Estimates, from a fitted model

# ML-estimated effective mass [m₀]; ML-estimated thermal conductivity [W/(m K)]; ML-estimated elastic modulus E [gigapascals]; ML-estimated highest zone-centre phonon frequency [cm⁻¹]
Zn2Si | 0.29, 8.5, 130, 260
LiBSe2 | 0.44, 6.5, 58, 640
In0.14Ga0.86N | 0.19, 27.8, 250, 720
La2Ca3SeO5 | 0.9, 2.38, 120, 580
Sr0.99Bi0.01SnO3 | 0.38, 4.14, 210, 750
GePdSe3 [C2/m] | 0.32, 4.67, 34, 310
BaPI5 | 0.78, 0.52, 16, 280
GeN | 0.45, 51, 150, 770
In2S5Zr | 0.52, 1.50, 73, 370
Zn0.77Mn0.23Se | 0.22, 4.61, 63, 230
H6C4Se3 | 1.8, 3.46, 12, 3100